ML-DFT (r2SCAN) predicts that rhombohedral PaEuBa₂O₆ (R3̄, #148) has a m_e* (DOS) of 13 m_e.
ML-DFT (r2SCAN) predicts that monoclinic UCdSn₂O₆ (P2₁/c, #14) has a m_e* (DOS) of 21 m_e.
ML-r2SCAN+rVV10 predicts that rhombohedral RhPr₇Br₁₂ (R3̄, #148) has a m_e* (DOS) of 5 m_e.
ML-DFT (r2SCAN) gives cubic NbSnBaRbO₆ (F4̄3m, #216) a m_e* (DOS) of 5 m_e.